Properties predicted by machine learning for real and hypothetical materials (not calculations)

When the (11-20) surface of magnesium zirconium selenide (MgZrSe3) (space group R3c, rhombohedral) is calculated with ML-r2SCAN+rVV10, the ionization potential is 6.14 eV.
When the (11-2) surface of Y4Mg8CdHgP12 (space group P-1) is calculated with ML-DFT-r2SCAN, the ionization potential is 4.38 eV.